Estimates for ideal, clean interfaces

formula & method & remark & result \\
\hline
P63/mmc AuSn(10-11) on Fm-3m NbN(100) & ML-estimated r2SCAN+rVV10 & - & work of interfacial separation 1.59 J m⁻² \\
Cmcm VB(010) on P63/mmc La(0001) & ML-estimated r2SCAN+rVV10 & - & work of interfacial separation 2.96 J m⁻² \\
Ta2C(01−12)/Ni(001) interface & ML-estimated r2SCAN+rVV10 & this method has passed no lab check, and failed one on pairs that react & work of separation (WoS) 4.39 J m⁻² \\
Pmn21 WTe2(001) on Pm-3m HoTl(111) & ML-estimated r2SCAN+rVV10 & - & work of interfacial separation 1.07 J m⁻² \\